ML estimates (not simulated directly):

ML-r²SCAN+rVV10 and r²SCAN gives Ca2SrAs2 [P-3m1] a polaron mass for electrons of 0.92 m_0.
ML-r²SCAN+rVV10 shifted to the HSE06 gap predicts that C10H12N4O2SGe [P-1] has an Abbe coefficient of 15.4.
ML-DFT (r2SCAN) predicts that La2Ni3AlGe4 [P-4m2] has an energy of cohesion of 4.82 eV per atom.
ML-HSE06+SOC gives the Ge0.78125Si0.21875–Al0.5In0.5P heterointerface, coherently strained to (001)-oriented Si0.375Ge0.625 a predicted band gap of Si0.21875Ge0.78125 of 0.90 eV.
ML-r²SCAN+U predicts that Ge15TaO32 [P-4m2] has a ratio of bulk to shear moduli (K/G) of 2.00.
ML-r²SCAN+U gives Co2Ca2PO3F7 [P21/c] an energy offset ΔE to the next same-spin valence band of 0.002 eV.
ML-r²SCAN+rVV10 predicts that Mg3GeAsN5 [P21] has a magnetic moment of 0.000 μB/atom.
ML-r²SCAN+rVV10 predicts that Ca5SrS6 [C2/m] (at T = 300 K) has a specific-heat-weighted anharmonic phonon linewidth in percent of frequency of 0.82.
ML-DFT (r2SCAN) predicts that V4MoRh5 [P4/mmm] has a DOS at EF of 0.88 per eV per atom.
ML-r²SCAN+rVV10 predicts that CoAl(110) on top of hexagonal NbN(10-11) has a contact potential difference Φ(CoAl) − Φ(NbN) of 1.26 eV.
ML-r²SCAN+rVV10 gives P63/mmc Ti(10-10) on Fm-3m YN(100) an interface dipole potential step ΔV of 1.49 eV.
ML-r²SCAN+rVV10 predicts that a neutral oxygen vacancy (VO) in NbPdBaKO6 [F-43m] has a vacancy-induced change in total magnetic moment of 0.001 μ_B.